monolayer WSSe (Se side down) on Pd(110) / ML-r2SCAN+rVV10 / work of separation without relaxation: 1.34 J/m^2
1L-SnS/RhTe2 interface / ML-r2SCAN+rVV10 / work of separation without relaxation: 0.40 J/m^2
monolayer SnSe2 on Ca2N / ML-r2SCAN+rVV10 / work of separation without relaxation: 2.68 J/m^2
1L-SnSe/graphite interface / ML-r2SCAN+rVV10 / work of separation without relaxation: 0.35 J/m^2
1L-α-In2Se3 (tetrahedral In down)/Td-WTe2 interface / ML-r2SCAN+rVV10 / work of separation without relaxation: 0.24 J/m^2
1L-MoS2/Ru(11-20) interface / ML-r2SCAN+rVV10 / work of separation without relaxation: 2.33 J/m^2
1L-HfS2/Zn(0001) interface / ML-r2SCAN+rVV10 / work of separation without relaxation: 0.47 J/m^2
1L-GeSe/Td-MoTe2 interface / ML-r2SCAN+rVV10 / work of separation without relaxation: 0.34 J/m^2